Values estimated by a neural network (not simulated directly):

formula & method & density [g/cm³] \\
\hline
a-Ga$_{15}$Si$_{12}$Te$_{47}$S$_{26}$ & an ML model of a learned potential & 4.22 \\
a-Ga$_7$Ge$_{19}$Si$_{11}$Te$_{63}$ & an ML model of a learned potential & 4.92 \\
a-Ge$_{23}$As$_{14}$S$_{63}$ & an ML model of a learned potential & 2.65 \\
non-crystalline Si0.89Ti0.11Ox & an ML model of a learned potential & 2.23 \\